Learned estimates of DFT results for materials that may not exist (not first-principles results).

Task: estimate the ML-r2SCAN shifted to the HSE06 gap result for RbY(SeO4)2 in R3m.
Answer: onset of direct absorption at 1 per μm 6.6 eV

Q: What does ML-DFT-r2SCAN give for La2 O7 Se2 in Pbcn (at a temperature of 300 K)?
A: The isochoric heat capacity is 2.0 MJ/(m³ K).

Task: estimate the ML-DFT-r2SCAN result for La14ScAl in P4/mmm.
Answer: states at the Fermi level 1.3 per eV per atom

Q: What does ML-DFT-r2SCAN give for Ge3 Mn1 Ni6 Ti2 in P6<sub>3</sub>/mmc?
A: The vibrational free energy (600 K) is -133 meV/atom.

Task: estimate the ML-DFT-r2SCAN result for Co3 Ni1 Y2 in P6<sub>3</sub>/mmc.
Answer: interband ε2 (1.5 eV) 31

Task: estimate the ML-DFT-r2SCAN result for Co8 Mo1 in I4/mmm.
Answer: states at Fermi level with spin-orbit coupling 0.9 per eV per atom

Task: estimate the ML-DFT-r2SCAN result for Fe3 Ge4 La12 Ti1 V1 in P1.
Answer: unscreened plasma energy of free electrons 1.5 eV

Q: What does ML-DFT-r2SCAN give for C5 Ga3 Ti3 in P6<sub>3</sub>/mmc?
A: The reflectance (633 nm) is 41 %.